Neural-network predictions for real and hypothetical materials:

| Compound | Space group | Theory | Reflectance R (hν < E_g) |
|---|---|---|---|
| triclinic Mo2Na2O7 | P-1 | ML-HSE06 | 0.080 |
| monoclinic C10H14CoN8O2 | C2/m | ML-r2SCAN and r2SCAN+rVV10 | 0.0622 |
| rhombohedral CdGa4P4S | R3m | ML-r2SCAN and r2SCAN+rVV10 | 0.239 |
| tetragonal GaGd3S10SnTl2 | P4bm | ML-r2SCAN and HSE06 | 0.200 |
| tetragonal F6Sn2Zn | I4/mmm | ML-r2SCAN and HSE06 | 0.074 |
| orthorhombic CoFeO7SnSr2 | P212121 | ML-HSE06 | 0.126 |
| triclinic GeI6Ir | P-1 | ML-HSE06 | 0.188 |
| rhombohedral Cs2HgK2Sb2 | R-3m | ML-HSE06 | 0.151 |
| K3MgH5 | I4/mcm | ML-r2SCAN | 0.0585 |
| monoclinic Cs2Cu2Ra3S10Sb2 | C2/m | ML-HSE06 | 0.151 |
| orthorhombic MgO11Ti5 | Pnma | ML-HSE06 | 0.135 |
| rhombohedral LaNaO2 | R-3m | ML-HSE06 | 0.087 |
| rhombohedral Ba2O8Pd3 | R-3m | ML-HSE06 | 0.158 |
| RbMgMoF6 | Imma | ML-HSE06 | 0.0337 |
| hexagonal Bi12PbSe19 | P63/mmc | ML-HSE06 | 0.355 |
| Ag2BaGeSeS3 | Cm | ML-r2SCAN | 0.182 |
| cubic AsPPt | P213 | ML-HSE06 | 0.389 |
| trigonal BaLiO4P | P31c | ML-HSE06 | 0.0571 |
| tetragonal BaMo2O18S2SrW2 | I4 | ML-HSE06 | 0.088 |
| MnSnSb2O8 | Cmmm | ML-HSE06 | 0.114 |
| orthorhombic B4Ga3O12Sm | Ccce | ML-r2SCAN+U and HSE06 | 0.082 |
| PSe | I41/a | ML-HSE06 | 0.170 |
| monoclinic BeCs2O2 | P21/c | ML-r2SCAN | 0.070 |
| monoclinic CaCuO13Sr11 | C2/m | ML-HSE06 | 0.090 |